| Compound | Symmetry | Case | Theory | Remark | Result |
|---|---|---|---|---|---|
| ZnAgPO<sub>4</sub> | P2<sub>1</sub>/c, no. 14 | N<sub>O</sub>, optimal growth conditions for forming the defect | ML-r²SCAN with HSE06 band edges | further charges may be stable | formation energy ΔE<sub>f</sub> with the Fermi level at the center of the bandgap 4.11 eV |
| Be2SeO | I-42d | Cl on O's site | an ML model of the study of a defect (r²SCAN, against HSE06's band edges, with one trapped carrier's self-interaction removed) | further charges may be stable | E<sub>form</sub> (mid-gap Fermi level, growth conditions favoring the defect) 2.52 eV |
| Ga<sub>4</sub>LuNaS<sub>8</sub> | P-42<sub>1</sub>m, no. 113 | V<sub>S</sub>, optimal growth conditions for forming the defect | ML-r²SCAN with HSE06 band edges | further charges may be stable | formation energy ΔE<sub>f</sub> with the Fermi level at the center of the bandgap 1.27 eV |
| PtPdS<sub>4</sub> | P2<sub>1</sub>/c, no. 14 | K<sub>i</sub> | an ML model of the study of a defect (r²SCAN+rVV10, against HSE06's band edges) | further charges may be stable | E<sub>form</sub> (mid-gap Fermi level, growth conditions favoring the defect) 3.43 eV |